1. monoclinic Li₂Sc₂ZrSe₆ in C2/m, #12: ML-r²SCAN optical permittivity ε_opt 7.62
2. hexagonal Ba₄OI₆ in P6₃mc, #186: ML-HSE optical permittivity ε_opt 3.77
3. monoclinic HfPO₄ in C2/m, #12: ML-r2SCAN+U and HSE06 optical permittivity ε_opt 3.16
4. orthorhombic Ba₃ScIn₁₆GaN₂₀ in Cmc2₁, #36: ML-r²SCAN optical permittivity ε_opt 7.50
5. La2CF2 in P-3m1: ML-r²SCAN optical dielectric constant calculated with r2SCAN 6.51
6. Sr3Lu2O6 in Cmce: ML-r²SCAN optical dielectric constant calculated with r2SCAN 3.64
7. cubic K₂LiAlCl₆ in Fm-3m, #225: ML-r²SCAN optical dielectric constant calculated with r2SCAN 2.75
8. K2Mg3Te4 in Cm: ML-r²SCAN optical permittivity ε_opt 4.54